Cu2ZnIn2S5 (C2221), Zn on In's site, in the growth that favours it most / ML-r2SCAN with HSE06 band edges (remark: further charges may be stable) / E$_{form}$ (E$_F$ at midgap) 0.1 eV
Ag2SO4 (Fddd), Au on Ag's site, in the growth that favours it most / ML-r2SCAN with HSE06 band edges (remark: further charges may be stable) / E$_{form}$ (E$_F$ at midgap) 0.8 eV
RbGaH$_2$AsO$_4$F$_3$ (#15), point defect F$_{\mathrm{Rb}}$, under the most favorable growth conditions for the defect / ML-r2SCAN with HSE06 band edges (remark: further charges may be stable) / E$_{form}$ (E$_F$ at midgap) 2.1 eV
Hg$_2$Be$_2$ZnTe$_5$ (#119), point defect V$_{\mathrm{Te}}$, under the most favorable growth conditions for the defect / ML-r2SCAN+rVV10 with HSE06 band edges (remark: further charges may be stable) / E$_{form}$ (E$_F$ at midgap) 1.1 eV
indium phosphide (#186), point defect Si$_{\mathrm{P}}$ / an ML model of the study of a defect (r2SCAN, against HSE06's band edges) (remark: further charges may be stable) / defect formation energy (DFE) with E$_F$ at the center of the band gap, under defect-favoring growth conditions 1.0 eV
gadolinium metaborate (#167), point defect F$_{\mathrm{O}}$ / an ML model of the study of a defect (r2SCAN, against HSE06's band edges) (remark: further charges may be stable) / defect formation energy (DFE) with E$_F$ at the center of the band gap, under defect-favoring growth conditions 1.2 eV
RbBS$_3$ (#14), point defect Br$_{\mathrm{S}}$, under the most favorable growth conditions for the defect / ML-r2SCAN with HSE06 band edges (remark: further charges may be stable) / E$_{form}$ (E$_F$ at midgap) 1.8 eV
AlF3 (R-3c), Si on Al's site, in the growth that favours it most / ML-r2SCAN with HSE06 band edges (remark: further charges may be stable) / E$_{form}$ (E$_F$ at midgap) -0.1 eV
Cu$_2$BeSiSe$_4$ (#121), point defect O$_{\mathrm{Se}}$, under the most favorable growth conditions for the defect / ML-r2SCAN with HSE06 band edges (remark: further charges may be stable) / E$_{form}$ (E$_F$ at midgap) 2.3 eV
TlGa$_2$As$_3$ (#9), point defect Tm$_{\mathrm{Tl}}$, under the most favorable growth conditions for the defect / ML-r2SCAN+rVV10 with HSE06 band edges (remark: further charges may be stable) / E$_{form}$ (E$_F$ at midgap) 1.9 eV
Al$_2$BiP (#122), point defect Ni$_{\mathrm{Al}}$ / an ML model of the study of a defect (r2SCAN+rVV10, against HSE06's band edges) (remark: further charges may be stable) / defect formation energy (DFE) with E$_F$ at the center of the band gap, under defect-favoring growth conditions 2.9 eV
Bi2O3 (Pbcn), interstitial Bi, in the growth that favours it most / ML-r2SCAN with HSE06 band edges (remark: further charges may be stable) / E$_{form}$ (E$_F$ at midgap) 2.1 eV
barium trisulfide (#41), point defect Zn$_{\mathrm{i}}$, under the most favorable growth conditions for the defect / ML-r2SCAN+rVV10 with HSE06 band edges (remark: further charges may be stable) / E$_{form}$ (E$_F$ at midgap) 1.9 eV
Ca$_2$MgO$_3$ (#164), point defect Cl$_{\mathrm{O}}$, under the most favorable growth conditions for the defect / ML-r2SCAN with HSE06 band edges (remark: further charges may be stable) / E$_{form}$ (E$_F$ at midgap) 0.7 eV
PrSi$_2$P$_6$ (#36), point defect Ga$_{\mathrm{Si}}$, under the most favorable growth conditions for the defect / ML-r2SCAN with HSE06 band edges (remark: further charges may be stable) / E$_{form}$ (E$_F$ at midgap) 0.4 eV
AgCuInGaTe4 (I-4), interstitial Li / an ML model of the study of a defect (r2SCAN+rVV10, against HSE06's band edges) (remark: further charges may be stable) / defect formation energy (DFE) with E$_F$ at the center of the band gap, under defect-favoring growth conditions 0.8 eV
digallium pentatelluride (#12), point defect N$_{\mathrm{Te}}$, under the most favorable growth conditions for the defect / ML-r2SCAN+rVV10 with HSE06 band edges (remark: further charges may be stable) / E$_{form}$ (E$_F$ at midgap) 2.2 eV
CsYS2 (R-3m), Cs vacancy, in the growth that favours it most / ML-r2SCAN+rVV10 with HSE06 band edges (remark: further charges may be stable) / E$_{form}$ (E$_F$ at midgap) 0.0 eV
BiGa$_2$S$_4$ (#126), point defect At$_{\mathrm{S}}$, under the most favorable growth conditions for the defect / ML-r2SCAN with HSE06 band edges (remark: further charges may be stable) / E$_{form}$ (E$_F$ at midgap) 1.4 eV
Li2ThN2 (P-3m1), interstitial H, in the growth that favours it most / ML-r2SCAN with HSE06 band edges (remark: further charges may be stable) / E$_{form}$ (E$_F$ at midgap) 0.8 eV
SrPb$_2$NdAlTi$_3$O$_{12}$ (#15), point defect Nb$_{\mathrm{Ti}}$ / an ML model of the study of a defect (r2SCAN, against HSE06's band edges) (remark: further charges may be stable) / defect formation energy (DFE) with E$_F$ at the center of the band gap, under defect-favoring growth conditions 0.1 eV
Ba2LaBiO6 (C2/m), Sn on Bi's site, in the growth that favours it most / ML-r2SCAN with HSE06 band edges (remark: further charges may be stable) / E$_{form}$ (E$_F$ at midgap) 0.4 eV
La$_3$BeAlS$_7$ (#173), point defect Mg$_{\mathrm{La}}$, under the most favorable growth conditions for the defect / ML-r2SCAN with HSE06 band edges (remark: further charges may be stable) / E$_{form}$ (E$_F$ at midgap) 1.0 eV
GeSiB$_5$ (#12), point defect Be$_{\mathrm{B}}$, under the most favorable growth conditions for the defect / ML-r2SCAN with HSE06 band edges (remark: further charges may be stable) / E$_{form}$ (E$_F$ at midgap) 1.5 eV
BiTiVO6 (P21212), V on Bi's site, in the growth that favours it most / ML-r2SCAN with HSE06 band edges (remark: further charges may be stable) / E$_{form}$ (E$_F$ at midgap) 1.2 eV
AgInTeSe (Cc), Sr on Ag's site, in the growth that favours it most / ML-r2SCAN+rVV10 with HSE06 band edges (remark: further charges may be stable) / E$_{form}$ (E$_F$ at midgap) 1.4 eV
Y$_5$AgSe$_8$ (#12), point defect V$_{\mathrm{Y}}$, under the most favorable growth conditions for the defect / ML-r2SCAN with HSE06 band edges (remark: further charges may be stable) / E$_{form}$ (E$_F$ at midgap) 1.1 eV
Au$_3$POSe$_3$ (#8), point defect V$_{\mathrm{O}}$, under the most favorable growth conditions for the defect / ML-r2SCAN with HSE06 band edges (remark: further charges may be stable) / E$_{form}$ (E$_F$ at midgap) 0.8 eV
GaCuAuCS$_4$ (#122), point defect V$_{\mathrm{Au}}$, under the most favorable growth conditions for the defect / ML-r2SCAN with HSE06 band edges (remark: further charges may be stable) / E$_{form}$ (E$_F$ at midgap) 0.0 eV
ordered Hg$_{0.75}$Cd$_{0.25}$S (#121), point defect Ge$_{\mathrm{Cd}}$, under the most favorable growth conditions for the defect / ML-r2SCAN+rVV10 with HSE06 band edges (remark: further charges may be stable) / E$_{form}$ (E$_F$ at midgap) -0.4 eV
SrBi2O4 (C2/m), Ce on Bi's site, in the growth that favours it most / ML-r2SCAN+rVV10 with HSE06 band edges (remark: further charges may be stable) / E$_{form}$ (E$_F$ at midgap) 0.9 eV
antifluorite dimagnesium carbide, point defect H$_{\mathrm{i}}$ / an ML model of the study of a defect (r2SCAN, against HSE06's band edges) (remark: further charges may be stable) / defect formation energy (DFE) with E$_F$ at the center of the band gap, under defect-favoring growth conditions 0.7 eV